Task: estimate the ML-r2SCAN+rVV10 result for a KZnF3(110)/AlInP2(001) [zincblende (100)] junction (remark: this method failed a lab check).
Answer: separation work 0.59 J/m^2